Estimated by a model fitted to DFT

{"compound": "Co", "space_group": "P63/mmc", "system": "vanadium migration by the vacancy mechanism, hcp, on Co's site, paired with a vacancy of Co", "method": "ML-predicted r2SCAN", "migration barrier [eV]": 0.78}
{"compound": "rhombohedral yttrium oxyfluoride", "system": "interstitial Ca (Ca(i)) diffusion, 2+ charge state", "method": "ML-predicted r2SCAN", "migration barrier [eV]": 1.89}
{"compound": "SiC", "space_group": "P63mc", "system": "Ru migration by the vacancy mechanism, 4H, on C's site, paired with a vacancy of C, charge 0", "method": "ML-estimated r2SCAN", "migration barrier [eV]": 4}
{"compound": "zircon-type ZrSiO4", "system": "interstitial Pt (Pt(i)) diffusion, 4+ charge state", "method": "ML-HSE06", "migration barrier [eV]": 1.56}
{"compound": "germanium (Ge)", "system": "interstitial Ni (Ni(i)) diffusion, 2+ charge state", "method": "ML-predicted r2SCAN", "migration barrier [eV]": 0.45}
{"compound": "cuprite cuprous oxide", "system": "interstitial Ge (Ge(i)) diffusion, 4+ charge state", "method": "surrogate r2SCAN", "migration barrier [eV]": 0.89}
{"compound": "aluminum arsenide (AlAs)", "system": "interstitial Cu (Cu(i)) diffusion, neutral charge state", "method": "ML-r2SCAN", "migration barrier [eV]": 0.41}
{"compound": "polar orthorhombic hafnium oxide", "system": "vacancy-assisted diffusion of substitutional Fe on Hf sites, neutral charge state", "method": "estimated HSE06", "migration barrier [eV]": 2.93}